Rough figures, taken from calculations and perturbed at random

Formula & Space group & Case & Functional & Remark & Result \\
\hline
monoclinic hafnia & P2$_1$/c & Lu$_{Hf}$–Y$_{Hf}$ complex & approximate HSE06 hybrid DFT & the host may rearrange around Lu_Hf–Y_Hf(+1) & (+/0) defect level above the top of the valence band 0.61 eV \\
CuAu-type InGaAs$_2$ & - & Zn$_{Ga}$–V$_{Ga}$ complex, alloy in an ordered configuration & approximate HSE06 hybrid DFT & Zn_Ga–v_Ga(-1) can rearrange into a lower defect; Zn_Ga–v_Ga(-2) is lower with its parts further apart; the host may rearrange around Zn_Ga–v_Ga(-2); Zn_Ga–v_Ga can rearrange into a lower defect & (-/2-) defect level above the top of the valence band 0.11 eV \\
corundum (aluminum oxide) & - & Ga$_{Al}$–H$_{i}$ complex & approximate HSE06 hybrid DFT & some electrons of Ga_Al–H_i(-2) may be the host's own; Ga_Al–H_i(-3) has rearranged away from the named sites; some electrons of Ga_Al–H_i(-3) may be the host's own & (2-/3-) defect level above the top of the valence band 7.92 eV \\
cubic Y2O3 & Ia-3 & Hf on Y's site next to a vacancy of O & approximate HSE06 hybrid DFT & - & (2+/+) defect level above the top of the valence band 3.82 eV \\
low quartz (silica) & - & Al$_{Si}$–C$_{O}$ complex & approximate HSE06 hybrid DFT & Al_Si–C_O(0) has rearranged away from the named sites; Al_Si–C_O(-1) is lower with its parts further apart & (0/-) defect level above the top of the valence band 4.04 eV \\
baddeleyite (zirconium dioxide) & - & Ge$_{Zr}$–La$_{Zr}$ complex & approximate HSE06 hybrid DFT & - & (-/3-) defect level above the top of the valence band 3.75 eV \\
HfZrO4 & Pc & O vacancy, an ordered alloy & approximate HSE06 hybrid DFT & - & (-/2-) defect level above the top of the valence band 5.66 eV \\
rhombohedral LAO & R$\bar{3}$c & N$_{O}$–N$_{O}$ complex & approximate HSE06 hybrid DFT & - & (0/2-) defect level above the top of the valence band 2.89 eV \\
zirconium silicate (ZrSiO$_4$) & I4$_1$/amd & N$_{O}$–Y$_{Zr}$ complex & approximate HSE06 hybrid DFT & - & (0/-) defect level above the top of the valence band 2.01 eV \\
h-BN & P63/mmc & Be on B's site next to a vacancy of N & approximate HSE06 hybrid DFT & - & (0/-) defect level above the top of the valence band 4.61 eV \\
zircon-type hafnium silicate & - & point defect B$_{Si}$ & approximate HSE06 hybrid DFT & - & (0/-) defect level above the top of the valence band 0.58 eV \\
diamond cubic Si & Fd-3m & P on Si's site next to interstitial Si & approximate HSE06 hybrid DFT & the host may rearrange around P_Si–Si_i(+3); P_Si–Si_i(+1) has rearranged away from the named sites; at or just beyond a band edge in HSE06 & (3+/+) defect level above the top of the valence band 0.16 eV \\
carbon (C) & Fd$\bar{3}$m & O$_{C}$–O$_{C}$ complex & approximate HSE06 hybrid DFT & - & (2+/+) defect level above the top of the valence band 1.91 eV \\
4H-silicon carbide & - & point defect C$_{i}$ & approximate HSE06 hybrid DFT & - & (+/0) defect level above the top of the valence band 1.86 eV \\
2H-molybdenum disulphide & P6$_3$/mmc & C$_{S}$–V$_{Mo}$ complex & approximate HSE06 hybrid DFT & C_S–v_Mo can rearrange into a lower defect & (0/-) defect level above the top of the valence band 0.91 eV \\
β-silicon nitride & P6$_3$/m & V$_{N}$–V$_{Si}$ complex & approximate HSE06 hybrid DFT & - & (+/0) defect level above the top of the valence band 0.51 eV \\